Values estimated by a neural network for possibly hypothetical materials

Calculations on the amorphous La0.8Hf0.2O1.37Er0.15/Ge interface with ML-r2SCAN with hybrid band edges (remark: a learned potential made the glass; this method failed a lab check; 4f levels left out) yield a conduction band offset ΔEc (positive if lower in the semiconductor) of 2.57 eV. Calculations on amorphous In0.7La0.3O1.5 on monolayer MoS2 with ML-r2SCAN with hybrid band edges (remark: a learned potential made the glass; this method failed a lab check) yield a conduction band offset ΔEc (positive if lower in the semiconductor) of 0.69 eV. With ML-r2SCAN with hybrid band edges, we obtain for the amorphous Hf0.6B0.4O1.8/Ge interface (remark: a learned potential made the glass; this method failed a lab check) a conduction band offset ΔEc (positive if lower in the semiconductor) of 3.16 eV. Calculations on amorphous Y2Ti2O7 on GaN with ML-r2SCAN with hybrid band edges (remark: a learned potential made the glass; this method failed a lab check) yield a conduction band offset ΔEc (positive if lower in the semiconductor) of 1.05 eV.